Neural-network predictions (not first-principles results).

Q: What does ML-r2SCAN+rVV10 give for a-Sc-Si-O (cation ratio Sc:Si = 74:26) (remark: a learned potential made the glass)?
A: The material density is 3.4 g/cm^3.

Task: estimate the ML-r2SCAN+U result for Na4CrO5 (sodium chromium oxide) (P1).
Answer: electron effective mass m* 25 mₑ

Task: estimate the ML-DFT (r2SCAN) result for a-Mg-Ta-Sr-O (cation ratio Mg:Ta:Sr = 55:42:3) (remark: a learned potential made the glass).
Answer: energy of formation -2.9 eV/atom

Task: estimate the ML-DFT (r2SCAN) result for Gd3NiAlO7 (gadolinium nickel aluminum oxide) (P63).
Answer: effective mass (holes) 6 mₑ